Machine-learning estimates for possibly hypothetical materials:

## Ba₃Te₂O₉ in #194
ML-r²SCAN results
hole Fröhlich coupling constant: 5.9

## PdSe in P42/mbc
ML-r²SCAN results
hole Fröhlich coupling constant: 0.129